Surrogate-model predictions (not first-principles results):

Formula & Space group & Case & Method & Remark & Result \\
\hline
Y2W2O7 & Imma & (100) surface, from the bulk band edges & ML-HSE06 & - & IP 3.54 eV \\
K1 Si5 Y4 & Cmcm & (010) facet & ML-PBEsol & - & E_vac − E_F 1.67 eV \\
β-Ga1.5In0.5O3/β-AlGaO3 heterojunction, strained to β-Ga2O3 (001) & - & - & an ML model of a dielectric-dependent hybrid + SOC & this method failed a lab check & barrier height for holes going from β-In0.5Ga1.5O3 to β-AlGaO3 0.24 eV \\
a-ZrLaYOxNy (Zr:La:Y = 50:33:17, O:N = 84:16) & - & - & ML-r²SCAN with HSE06's shift & a learned potential made the glass; this method failed a lab check & predicted Tauc optical gap 3.70 eV \\
Ba1 Ni3 Se4 & F-43m & - & ML-PBEsol & - & predicted bandgap energy 0.00 eV \\
Au1 Mo1 & Cmme & - & ML-r2SCAN & - & plasma frequency ω_p 5.85 eV \\
β-Ga0.75Al1.25O3/β-Al1.25In0.5Ga0.25O3 heterojunction, strained to β-Ga2O3 (−201) & - & - & an ML model of a dielectric-dependent hybrid + SOC & this method failed a lab check & barrier height for electrons going from β-Al1.25Ga0.75O3 to β-Al1.25In0.5Ga0.25O3 -0.40 eV \\
amorphous Hf53Sc37Al10 oxynitride with 22% N & - & - & ML-r²SCAN with HSE06's shift & a learned potential made the glass; this method failed a lab check & predicted Tauc optical gap 3.91 eV \\
NaBiF4 & I41/a & neutral Bi vacancy, Bi-rich & ML-r2SCAN & - & defect formation energy 9.60 eV \\
1L-ZrS2 in contact with ZrN (100) & - & - & ML-r²SCAN+rVV10 & - & work per unit area to rigidly separate the interface 1.95 J m-2 \\
Ag12 Al14 Au21 Mn2 Ni2 & Cmce & (100) facet & ML-RPBE & - & C adsorption energy (RPBE) 4.13 eV \\
Ag1 Au1 Ca1 Zr1 & P4mm & - & ML-r2SCAN & - & bulk modulus B 75 GPa \\